Task: estimate the ML-r2SCAN result for UFe2As2 in P4/nmm.
Answer: states at Fermi level 0.60 per eV per atom